At the ML-DFT-HSE06 level, the V_O defect in N6H3Cl2ORb in P21/c (remark: further charges may be stable) shows a transition level above valence band (+1/0) of 0.8 eV.
According to ML-DFT-HSE06, the Cd_Ag defect in Ag2CdSnS4 in I-42m (remark: further charges may be stable) has a transition level above valence band (+1/0) of 1.3 eV.
According to ML-r2SCAN with HSE06 band edges, the V_C defect in Al4CO4 in Cmc21 (remark: further charges may be stable) has a transition level above valence band (+1/0) of 3.1 eV.
At the ML-DFT-HSE06 level, the Sn_La defect in LaTa3O9 in Pnma (remark: further charges may be stable) shows a transition level above valence band (+1/0) of 2.3 eV.